Properties predicted by machine learning for materials that may not exist (not first-principles results)

[ML-r²SCAN] Lu2Ru (No. 140): electrical resistivity times electron mean free path (ρ·λ) for transport along the best axis = 18.8 ×10⁻¹⁶ Ω m²
[ML-r²SCAN] Ti2FeSn3 (No. 8): electrical resistivity times electron mean free path (ρ·λ) for transport along the best axis = 24.6 ×10⁻¹⁶ Ω m²
[ML-r²SCAN] ZrAu2Al2 (R3m): electrical resistivity times electron mean free path (ρ·λ) for transport along the best axis = 15.9 ×10⁻¹⁶ Ω m²
[ML-r²SCAN] Au3OB (No. 71): electrical resistivity times electron mean free path (ρ·λ) for transport along the best axis = 18.4 ×10⁻¹⁶ Ω m²
[ML-r²SCAN] Fe6Zn5Ag (No. 71): electrical resistivity times electron mean free path (ρ·λ) for transport along the best axis = 10.2 ×10⁻¹⁶ Ω m²
[ML-r²SCAN] Ca12Mg5In (No. 71): electrical resistivity times electron mean free path (ρ·λ) for transport along the best axis = 26.2 ×10⁻¹⁶ Ω m²
[ML-r²SCAN] MgHf2Co2Ir2In (No. 12): electrical resistivity times electron mean free path (ρ·λ) for transport along the best axis = 20.1 ×10⁻¹⁶ Ω m²
[ML-r2SCAN+rVV10] La4Sb2PS (No. 2): electrical resistivity times electron mean free path (ρ·λ) for transport along the best axis = 29.2 ×10⁻¹⁶ Ω m²
[ML-r²SCAN] BaPtZn2Ge (No. 107): electrical resistivity times electron mean free path (ρ·λ) for transport along the best axis = 15.0 ×10⁻¹⁶ Ω m²
[ML-r²SCAN] Sc2B2Cl (No. 15): electrical resistivity times electron mean free path (ρ·λ) for transport along the best axis = 16.8 ×10⁻¹⁶ Ω m²
[ML-r²SCAN] SrNb2ZnNi4Rh4 (No. 25): electrical resistivity times electron mean free path (ρ·λ) for transport along the best axis = 15.2 ×10⁻¹⁶ Ω m²
[ML-r²SCAN] YOsAuGa2 (No. 129): electrical resistivity times electron mean free path (ρ·λ) for transport along the best axis = 11.3 ×10⁻¹⁶ Ω m²
[ML-r²SCAN] La2CuAl6Si4 (R-3m): electrical resistivity times electron mean free path (ρ·λ) for transport along the best axis = 19.6 ×10⁻¹⁶ Ω m²
[ML-r²SCAN] W11Ga (Immm): electrical resistivity times electron mean free path (ρ·λ) for transport along the best axis = 13.1 ×10⁻¹⁶ Ω m²
[ML-r²SCAN] Hf4CuReIrRh (No. 1): electrical resistivity times electron mean free path (ρ·λ) for transport along the best axis = 16.2 ×10⁻¹⁶ Ω m²
[ML-r²SCAN] Pt6ZnSb (No. 123): electrical resistivity times electron mean free path (ρ·λ) for transport along the best axis = 19.3 ×10⁻¹⁶ Ω m²
[ML-r²SCAN] Tb3ErSi6Ni8Ge2 (No. 139): electrical resistivity times electron mean free path (ρ·λ) for transport along the best axis = 9.9 ×10⁻¹⁶ Ω m²
[ML-r2SCAN+rVV10] TlCuSbSe3 (No. 11): electrical resistivity times electron mean free path (ρ·λ) for transport along the best axis = 22.5 ×10⁻¹⁶ Ω m²
[ML-r²SCAN] V2WAl (Immm): electrical resistivity times electron mean free path (ρ·λ) for transport along the best axis = 9.0 ×10⁻¹⁶ Ω m²
[ML-r²SCAN] CaYMg2 (No. 123): electrical resistivity times electron mean free path (ρ·λ) for transport along the best axis = 15.6 ×10⁻¹⁶ Ω m²
[ML-r²SCAN] Mg3Pd2Zn2In4 (No. 146): electrical resistivity times electron mean free path (ρ·λ) for transport along the best axis = 13.3 ×10⁻¹⁶ Ω m²
[ML-r²SCAN] CaGaAs (No. 63): electrical resistivity times electron mean free path (ρ·λ) for transport along the best axis = 147 ×10⁻¹⁶ Ω m²
[ML-r²SCAN] Ca2IrC (No. 122): electrical resistivity times electron mean free path (ρ·λ) for transport along the best axis = 9.1 ×10⁻¹⁶ Ω m²
[ML-r²SCAN] SrLaMg3Au5 (No. 123): electrical resistivity times electron mean free path (ρ·λ) for transport along the best axis = 11.2 ×10⁻¹⁶ Ω m²
[ML-r²SCAN] Ba4Au3Sn (Pmm2): electrical resistivity times electron mean free path (ρ·λ) for transport along the best axis = 19.8 ×10⁻¹⁶ Ω m²
[ML-r²SCAN] Ba8NiAgAu2 (No. 10): electrical resistivity times electron mean free path (ρ·λ) for transport along the best axis = 36.1 ×10⁻¹⁶ Ω m²
[ML-r²SCAN] Ca2Pd2Ag (Immm): electrical resistivity times electron mean free path (ρ·λ) for transport along the best axis = 14.8 ×10⁻¹⁶ Ω m²
[ML-r²SCAN] Ag3Rh4 (No. 71): electrical resistivity times electron mean free path (ρ·λ) for transport along the best axis = 6.9 ×10⁻¹⁶ Ω m²
[ML-r²SCAN] Ca5Rh3 (No. 193): electrical resistivity times electron mean free path (ρ·λ) for transport along the best axis = 23.9 ×10⁻¹⁶ Ω m²
[ML-r²SCAN] Pt2Fe3Ga (No. 194): electrical resistivity times electron mean free path (ρ·λ) for transport along the best axis = 11.0 ×10⁻¹⁶ Ω m²
[ML-r²SCAN] YIIn2 (No. 63): electrical resistivity times electron mean free path (ρ·λ) for transport along the best axis = 21.7 ×10⁻¹⁶ Ω m²
[ML-r²SCAN] Hf4SiSn4BMo (Pm): electrical resistivity times electron mean free path (ρ·λ) for transport along the best axis = 19.2 ×10⁻¹⁶ Ω m²